Estimates, from a fitted model

# ML-estimated volume modulus [GPa]; ML-estimated volume per atom [Å³]; ML-estimated Young's modulus [GPa]; ML-estimated thermal conductivity [W/(cm K)]
HfFeMo, 180 15.92 197 0.17
Co2Sb, 140 14.22 153 0.13
Ba3IrO5, 100 16.62 114 0.015
SrLiF3, 79 11.68 111 0.035
Ta3GaN2, 280 12.62 314 0.10
TbMnNi4 (No. 191), 140 14.19 153 0.21
Dy2HfO5, 150 14.21 189 0.043
SrYbZr4N7 (P63mc), 180 13.23 277 0.049
K5PrB12Co2O24, 54 12.23 69 0.027
MnCdRu, 130 15.81 154 0.20
CrYb2O5, 140 12.30 167 0.036
CsBe4B3O9 (No. 13), 54 11.35 98 0.042
NaGaS2, 36 22.3 39.3 0.035
YTeF, 52 23.8 71 0.035
Zr4V2O, 140 17.48 139 0.045
AlI, 17 32.6 26.7 0.018
Fe4Si6Sb2H3O22, 90 11.85 108 0.028
Na0.9K0.1NO3, 24 12.98 29.9 0.018
Zn0.6Pt0.4N2, 120 11.37 141 0.11
CrRhNi, 200 12.54 251 0.29
Mn0.43Zn0.57Se, 55 23.6 55 0.031
SrMg6Ni3Ge5, 68 18.58 108 0.20
Ba4GeN4, 58 21.7 59 0.013
Dy0.94Er0.06Rh2Ge2, 140 17.24 167 0.17